{"compound": "non-crystalline ZrSi (atomic ratio Zr:Si = 29:71, 1.881 g/cc)", "method": "ML-r2SCAN", "remark": "a learned potential made the glass", "static dielectric constant ε0": 17}